Machine-learning estimates, not calculations

When a film of orthorhombic Ti6Ge5(010) on bcc K(110) is calculated with ML-predicted r²SCAN+rVV10, the work of interfacial separation is 1.07 J/m².